Calculated results with some random noise added

Crystal, Symmetry, Case, Theory, Remark, Result
diamond cubic Si, Fd-3m, nearest-neighbour configuration of the Pt-on-Si substitution and the N_Si substitutional defect, approximate HSE06, N_Si–Pt_Si(-1) has rearranged away from the named sites, binding energy (positive if they attract) (Fermi level at the conduction band's bottom) 1.77 eV
bcc Ta, -, Cu_Ta with a neighbouring V_Ta, approximate r2SCAN, -, migration barrier (in all three dimensions) 0.95 eV
"crystalline InGaZnO4, with Ga and Zn ordered in rows", -, Al occupying one Zn site immediately neighbouring an interstitial H atom, approximate HSE06, -, binding energy (positive if they attract) (Al_Zn(+1) + H_i(+1) → Al_Zn–H_i(+2)) -0.36 eV
4H-SiC, -, V_Si-V_Si pair, approximate HSE06, v_Si–v_Si(-2) can rearrange into a lower defect; v_Si can rearrange into a lower defect, fixed-charge binding energy for v_Si(-1) + v_Si(-1) → v_Si–v_Si(-2) -0.88 eV
β-Ga2O3, -, substitutional Cl on the O site immediately neighbouring the Zn-on-Ga substitution, approximate HSE06, -, transition level above valence band (+2/+1) 0.39 eV
2H-MoS2, P63/mmc, Re_Mo-V_S complex, approximate HSE06, the donor level of Re_Mo is probably too deep, binding energy with the Fermi level at the valence band's top 0.08 eV
rock-salt TiN, -, O interstitial, approximate r2SCAN, -, migration enthalpy (in all three dimensions) 1.65 eV
LaAlO3, -, "interstitial In atom in the +3 charge state, rhombohedral", approximate HSE06, "The lowest form distorts the whole of the smaller supercell, so paths through it had only the larger one's lighter search", migration barrier (in all three dimensions) 1.46 eV
bulk hexagonal BN, -, O on N's site next to Si on B's site, approximate HSE06, -, +1/0 charge-state transition energy above the VBM 2.38 eV
alpha-quartz SiO2, -, Ga_Si-Na_i pair, approximate HSE06, -, Fermi-level-dependent binding energy at the valence band's top 0.46 eV
wurtzite AlN, -, B on Al's site next to Li on Al's site, approximate HSE06, -, binding energy (positive if they attract) (between neutral defects) 0.67 eV
GaSb, -, "Zn(i), q = 0, zinc-blende", approximate HSE06, "At the lowest form or the saddle a carrier is only weakly bound, and spreads over much of the supercell", activation energy for migration (in all three dimensions) 1.12 eV
zinc-blende GaAs, F-43m, Se occupying one As site paired with Ga substituting for As at nearest-neighbour distance, approximate HSE06, at or just beyond a band edge in HSE06, +2/+1 charge-state transition energy above the VBM 0.09 eV
polar orthorhombic HfO2, Pca21, single Hf vacancy adjacent to the Ti_Hf substitutional defect, approximate HSE06, Ti_Hf–v_Hf can rearrange into a lower defect; v_Hf can rearrange into a lower defect, "complex binding energy, Ti_Hf(0) + v_Hf(-2) → Ti_Hf–v_Hf(-2) 0.48 eV"
cuprite Cu2O, -, Zn_Cu-Zn_Cu complex, approximate HSE06, -, transition level below conduction band (+1/0) 1.11 eV
monoclinic ZrO2, P21/c, Al_Zr-F_O pair, approximate HSE06, -, binding energy associated with Al_Zr(-1) + F_O(+1) → Al_Zr–F_O(0) 0.52 eV
wurtzite GaN, -, phosphorus substituting for nitrogen beside beryllium at a gallium site, approximate HSE06, Be_Ga–P_N can rearrange into a lower defect, energy gain upon Be_Ga(0) + P_N(0) → Be_Ga–P_N(0) 1.09 eV
zinc-blende GaP, -, substitutional O on the P site and Mg occupying one Ga site side by side, approximate HSE06, -, binding energy evaluated at the conduction band's bottom 0.65 eV
cubic Sc2O3, Ia-3, substitutional Si on the Sc site and substitutional Mg on the Sc site side by side, approximate HSE06, -, pair binding energy at total charge +1 0.73 eV
θ-Al2O3, -, H_i defect in the first coordination shell of the O vacancy, approximate HSE06, -, "complex binding energy, v_O(+2) + H_i(+1) → v_O–H_i(+3) -0.8 eV"
CuAu-I ordered InGaAs2, P-4m2, "complex of Si at a site normally held by Ga and the V_In defect at nearest-neighbour separation, an ordered alloy", approximate HSE06, Si_Ga–v_In(-1) can rearrange into a lower defect; Si_Ga–v_In(-2) can rearrange into a lower defect; Si_Ga–v_In can rearrange into a lower defect, transition level above valence band (-1/-2) 0.17 eV
rock-salt MgO, -, single Al atom replacing Mg paired with Al substituting for Mg at nearest-neighbour distance, approximate HSE06, at or just beyond a band edge in HSE06, ε(+2/0) − E_V 6.68 eV
zinc-blende InP, -, 0 state of S_i, approximate r2SCAN, -, migration barrier (in all three dimensions) 1.4 eV
zinc-blende CdTe, F-43m, Ga_Cd substitution paired with Na on the Cd site, approximate HSE06, -, E_B (neutral) 2.15 eV
ZnS, -, "+1 state of the interstitial Au atom, zinc-blende", approximate HSE06, -, migration barrier (in all three dimensions) 0.27 eV
quartz-type GeO2, -, interstitial Br atoms in the -1 charge state, approximate r2SCAN, -, migration energy (along [0 0 1]) 0.22 eV
sinoite (Si2N2O), -, Al_Si-P_Si complex, approximate HSE06, -, binding energy at E_F = the valence band's top 0.63 eV